Estimated by a model fitted to DFT

At the ML-predicted r2SCAN+rVV10 level, NbGa3(001) [I4/mmm] grown on Tm2O2S(0001) [P-3m1] (remark: this method failed a lab check: work of separation) shows an interface separation energy of 1.4 J/m2. According to ML-predicted r2SCAN+rVV10, V8N(110) [P4_2/mnm] grown on AgGaS2(101) [I-42d] (remark: this method failed a lab check: work of separation) has an interface separation energy of 3.17 J/m2. According to ML-predicted r2SCAN+rVV10, NdMg2(111) [Fd-3m] grown on YB12(111) [Fm-3m] has an interface separation energy of 3.62 J/m2. According to ML-predicted r2SCAN+rVV10, AuZn(100) [Pm-3m] grown on Ta3Al2C(100) [P4_132] has an interface separation energy of 3.71 J/m2. According to ML-predicted r2SCAN+rVV10, ZnAl2Se4(001) [I-4] grown on Si(100) [Fd-3m] has an interface separation energy of 0.89 J/m2. According to ML-predicted r2SCAN+rVV10, TaB2(0001) [P6/mmm] grown on Ta2N(11-2-1) [P-31m] has an interface separation energy of 5.33 J/m2. According to ML-predicted r2SCAN+rVV10, TaSb2(001) [C2/m] grown on FeNi(001) [P4/mmm] has an interface separation energy of 4.18 J/m2. According to ML-predicted r2SCAN+rVV10, Im-3m W(110) on I4/mcm TiSb2(101) has an interface separation energy of 3.58 J/m2.